Machine-learning estimates, not calculations

{"formula": "Fd-3m YRh2(100) on P21212 Pd7Se4(100)", "xc": "ML-predicted r²SCAN+rVV10", "interface separation energy [J/m2]": 3.71}
{"formula": "Pm-3m MgAg(100)/Fm-3m strontium sulfide (100) interface", "xc": "ML-predicted r²SCAN+rVV10", "remark": "this method failed a lab check: work of separation", "interface separation energy [J/m2]": 0.64}
{"formula": "NiAl(110) on NiGe(210) (MnP structure)", "xc": "ML-predicted r²SCAN+rVV10", "remark": "this method has passed no lab check, and failed one on pairs that react", "work of interfacial separation per unit area [J/m2]": 2.29}
{"formula": "P6_3/mcm Nb5N6(10-10)/P-6m2 tungsten carbide (10-10) interface", "xc": "ML-predicted r²SCAN+rVV10", "interface separation energy [J/m2]": 3.73}
{"formula": "interface between lead(111) and potassium bromide (001)", "xc": "ML-predicted r²SCAN+rVV10", "remark": "this method failed a lab check: a work of adhesion's change between two substrates", "work of interfacial separation per unit area [J/m2]": 0.27}
{"formula": "Fm-3m copper(110)/P2_1/m zirconium tritelluride (001) interface", "xc": "ML-predicted r²SCAN+rVV10", "interface separation energy [J/m2]": 1.32}
{"formula": "P6_3/mmc vanadium aluminum carbide (0001)/Fm-3m gold(111) interface", "xc": "ML-predicted r²SCAN+rVV10", "interface separation energy [J/m2]": 4.41}
{"formula": "P-3m1 CaCd2P2(0001)/F-43m aluminum antimonide (111)A interface", "xc": "ML-predicted r²SCAN+rVV10", "interface separation energy [J/m2]": 1.09}
{"formula": "Pnma bismuth sulfide (100)/Pm-3m potassium zinc fluoride (110) interface", "xc": "ML-predicted r²SCAN+rVV10", "interface separation energy [J/m2]": 0.48}
{"formula": "P63/mmc MoSe2(0001) on Cmc21 Ge2ON2(100)", "xc": "ML-predicted r²SCAN+rVV10", "interface separation energy [J/m2]": 0.44}
{"formula": "P4/mmm MnAl(201) on P2/c YTaO4(001)", "xc": "ML-predicted r²SCAN+rVV10", "remark": "this method failed a lab check: work of separation", "interface separation energy [J/m2]": 1.27}
{"formula": "P6_3/mmc titanium silicon carbide (0001)/Pna2_1 zinc silicon nitride (010) interface", "xc": "ML-predicted r²SCAN+rVV10", "remark": "this method failed a lab check: work of separation", "interface separation energy [J/m2]": 3.81}
{"formula": "P4_2/mnm iridium oxide (101)/P6/mmm SrPd5(0001) interface", "xc": "ML-predicted r²SCAN+rVV10", "interface separation energy [J/m2]": 2.71}
{"formula": "Fd-3m ZrW2(100)/Pnma molybdenum trioxide (100) interface", "xc": "ML-predicted r²SCAN+rVV10", "remark": "this method failed a lab check: work of separation", "interface separation energy [J/m2]": 4.23}
{"formula": "Fm-3m zirconium nitride (100)/Pm-3m Ni3Ge(111) interface", "xc": "ML-predicted r²SCAN+rVV10", "interface separation energy [J/m2]": 2.66}
{"formula": "Fm-3m platinum(110)/Pm-3m VRh3(100) interface", "xc": "ML-predicted r²SCAN+rVV10", "interface separation energy [J/m2]": 5.65}
{"formula": "Fm-3m LaMg3(111)/Fm-3m ytterbium(110) interface", "xc": "ML-predicted r²SCAN+rVV10", "interface separation energy [J/m2]": 1.47}
{"formula": "P3_121 tellurium(10-10)/Fm-3m magnesium sulfide (100) interface", "xc": "ML-predicted r²SCAN+rVV10", "interface separation energy [J/m2]": 0.3}
{"formula": "interface between titanium nitride (001) and yttrium tantalate (−111)", "xc": "ML-predicted r²SCAN+rVV10", "remark": "this method failed a lab check: a work of adhesion's change between two substrates", "work of interfacial separation per unit area [J/m2]": 1.14}
{"formula": "P6_3/mmc niobium diselenide (0001)/P6_3mc cadmium selenide (10-10) interface", "xc": "ML-predicted r²SCAN+rVV10", "remark": "this method failed a lab check: work of separation", "interface separation energy [J/m2]": 0.3}
{"formula": "Imm2 Cu2SnTe3(101) on Pm-3m ScRh3(100)", "xc": "ML-predicted r²SCAN+rVV10", "interface separation energy [J/m2]": 2.83}
{"formula": "Fm-3m lithium hydride (100)/Fm-3m potassium hexachlorostannate (100) interface", "xc": "ML-predicted r²SCAN+rVV10", "interface separation energy [J/m2]": 0.17}
{"formula": "Fm-3m palladium(110)/R-3c LaCuO3(10-14) interface", "xc": "ML-predicted r²SCAN+rVV10", "interface separation energy [J/m2]": 2.24}
{"formula": "Pm-3m YAg(110)/I4/m Hf5Te4(110) interface", "xc": "ML-predicted r²SCAN+rVV10", "interface separation energy [J/m2]": 1.54}
{"formula": "P63/mmc Ti(0001) on P213 PtAl(110)", "xc": "ML-predicted r²SCAN+rVV10", "interface separation energy [J/m2]": 4.61}
{"formula": "Os(0001) on Ti-ended TiB2(0001) (aluminium diboride structure)", "xc": "ML-predicted r²SCAN+rVV10", "remark": "this method has passed no lab check, and failed one on pairs that react", "work of interfacial separation per unit area [J/m2]": 6.03}
{"formula": "Fm-3m ceria(111)/I-42d silica(110) interface", "xc": "ML-predicted r²SCAN+rVV10", "interface separation energy [J/m2]": 2.08}
{"formula": "P6_3/mcm Sc5Si3(0001)/F-43m zinc sulfide (111)A interface", "xc": "ML-predicted r²SCAN+rVV10", "remark": "this method failed a lab check: work of separation", "interface separation energy [J/m2]": 2.3}
{"formula": "Fm-3m PtIn2(110)/Im-3m cesium(100) interface", "xc": "ML-predicted r²SCAN+rVV10", "interface separation energy [J/m2]": 0.99}
{"formula": "P6/mmm LaGa2(0001)/Pnnm Pd2B(101) interface", "xc": "ML-predicted r²SCAN+rVV10", "interface separation energy [J/m2]": 2.96}
{"formula": "P-3m1 thulium oxysulfide (0001)/R3m potassium nitrate (11-20) interface", "xc": "ML-predicted r²SCAN+rVV10", "interface separation energy [J/m2]": 0.56}
{"formula": "P6_3/mmc Ti2AlC(0001)/P4/nmm zirconium silicon selenide (001) interface", "xc": "ML-predicted r²SCAN+rVV10", "interface separation energy [J/m2]": 2.82}